Q: What does ML-r2SCAN give for La2Ni4PdGe3 [C2/m]?
A: The states at Fermi level with spin-orbit coupling is 0.67 per eV per atom.

Task: estimate the ML-r2SCAN result for W$_4$Cu$_{12}$Co$_6$Nb$_3$Mn$_3$ [P4/mmm, #123].
Answer: states at Fermi level with spin-orbit coupling 0.460 per eV per atom

Q: What does ML-r2SCAN give for Sn$_3$K$_2$Y$_2$ [P4mm, #99]?
A: The states at Fermi level with spin-orbit coupling is 0.369 per eV per atom.

Task: estimate the ML-r2SCAN result for Ti$_3$Zn$_6$BiPRh$_6$ [Pm, #6].
Answer: states at Fermi level with spin-orbit coupling 0.346 per eV per atom